formula, space group, case, method, remark, result
melt-quenched amorphous Ba-Al-Si-O (cation ratio Ba:Al:Si = 55:24:21), -, -, ML-r2SCAN, a learned potential made the glass, static dielectric constant 12
Al0.875Ga0.125As0.75P0.25/Al0.9375Ga0.0625As on In0.0625Al0.9375As0.5P0.5(001), -, -, ML-HSE06 with spin–orbit coupling, this method failed a lab check, hole barrier from the first layer into the second -0.1 eV
monoclinic Ga2Se3(010) covered by TiO2(101) [I4_1/amd], -, -, ML-r2SCAN+rVV10 with HSE06 band edges, -, valence offset (film less substrate) -2.9 eV
Ho3N2Au, P6_3/mmc, (10-14) surface, ML-r2SCAN, -, work function 2.9 eV
Hf9Mn12Nb2Si12Rh2, I4/mmm, -, ML-r2SCAN, -, resistivity at 300 K 100 μΩ cm
"melt-quenched amorphous antimony-tellurium-selenium (44 at.% Sb, 51 at.% Te and 5 at.% Se)", -, -, ML-r2SCAN+D3, a learned potential made the glass, formation energy 0.0 eV/atom
two-layer WCu2Se4 slab, -, -, ML-r2SCAN+rVV10, this method failed a lab check, work of separation 0.31 J/m²
Ta2Ru3Sn2, R3m, -, ML-r2SCAN+rVV10, -, bulk modulus 217 GPa
melt-quenched amorphous Mg-Si-O (cation ratio Mg:Si = 73:27), -, -, ML-r2SCAN, a learned potential made the glass, predicted gap with tail states 3.9 eV
LaYBi, P4/nmm, -, "ML-r2SCAN, quasi-harmonic to first order", -, mean linear thermal expansion at 300 K by r2SCAN 11 10⁻⁶/K
Rh2NiAs, I4/mmm, (112) surface, an ML model of the study of adsorption in HSE06+D4 (starting from r2SCAN's structures), -, adsorption energy of H by HSE06+D4 -0.8 eV
Sr3CoNbO7, P1, (1-10) surface, ML-r2SCAN, -, adsorption energy of HCOO by r2SCAN -1.8 eV
Y(0001) on top of orthorhombic perovskite-type YAlO3(100), -, -, ML-r2SCAN+rVV10 with HSE06 band edges, -, electron barrier 2.3 eV
ordered Rb0.75Na2.25Bi, Pm-3m, -, ML-r2SCAN, -, static permittivity 20
CsBaP, P6_3/mmc, (0001) surface, ML-r2SCAN+rVV10, -, ionization potential 1.4 eV
WSe2, P63/mmc, "interstitial H, in the growth that favours it most", ML-r2SCAN+rVV10 with HSE06 band edges, further charges may be stable, formation energy with Fermi level in mid gap 1.7 eV
bilayer HfTiTe4, -, -, ML-r2SCAN+rVV10, this method failed a lab check, work of separation 0.34 J/m²
Y3PtPb, Imma, -, ML-r2SCAN, -, predicted band gap 0.0 eV
"LaScO3/SrHfO3 heterojunction, (001) orientation, at the in-plane lattice constant of SrSnO3", -, -, an ML model of a dielectric-dependent hybrid with spin–orbit coupling, this method failed a lab check, electron barrier from the first layer into the second -0.3 eV
melt-quenched amorphous Nb/In-doped TiO2 (15 cation % Nb and 8 cation % In), -, -, ML-r2SCAN+rVV10, a learned potential made the glass, density 4.3 g/cm³
amorphous Si77Ta16Sc7 oxynitride with 39% N, -, -, ML-r2SCAN, a learned potential made the glass, formation energy -2.1 eV/atom
HoV6Sn6, P6/mmm, (11-24) surface, ML-r2SCAN, -, work function 4.2 eV
La2Ga6Ge, P-3m1, -, ML-r2SCAN, -, plasma frequency 4.3 eV
HfGa3/GaP(001), -, -, ML-r2SCAN, -, interface energy 0.9 J/m²